Surrogate-model predictions

We ran surrogate r2SCAN+rVV10 on HfB<sub>12</sub>(110) grown on Ti<sub>2</sub>AlN(0001) and found that its work of separation is 5.5 J/m2. When Pm-3m TiRu(110) on Fm-3m Cu(111) is calculated with surrogate r2SCAN+rVV10, the work of separation is 3.8 J/m2. We ran surrogate r2SCAN+rVV10 on I4/mcm W2B(211) on Fm-3m Ca(100) and found that its work of separation is 2.7 J/m2. We ran surrogate r2SCAN+rVV10 on Cmcm NbB(001) on Pnma ThS2(100) (remark: this method failed a lab check: work of separation) and found that its work of separation is 1.5 J/m2.